# ML estimates for materials that may not exist (not calculations)

At the ML-r2SCAN+rVV10 with HSE06 band edges level, P4/nmm SnO(001) on Immm Rb2PtS2(001) shows a valence band offset Ev(SnO) − Ev(Rb2PtS2) of 0.00 eV.
According to ML-DFT-LDA, SrV2O6 in C222 (remark: without LO-TO splitting) has a highest-frequency Γ mode without LO–TO splitting of 998 cm⁻¹.
At the ML-r2SCAN+rVV10 level, rhombohedral LaAlO3 (01-12) on top of orthorhombic Mo2C (010) (remark: this method failed a lab check) shows a work of separation of 2.49 J m⁻².
According to ML-r2SCAN+U+rVV10, Cu6NbO8Cl in Fm-3m has a bulk elastic modulus of 164 GPa.